compound & functional & remark & mass density ρ_m [g/cc] \\
\hline
amorphous La60Nb34P6 oxide & ML-r2SCAN+rVV10 & a learned potential made the glass & 5.61 \\
non-crystalline AlHfZrON (15.2 at.% Al, 12.8 at.% Hf, 10.9 at.% Zr, 42.8 at.% O and 18.3 at.% N) & ML-r2SCAN+rVV10 & a learned potential made the glass & 6.38 \\